Estimated by a model fitted to DFT

1. alpha-Al2O3, Fe–Mg defect pair (FeAl–MgAl): estimated HSE06 (remark: shallow levels aren't counted) transition level above valence band (+1/0) 0.85 eV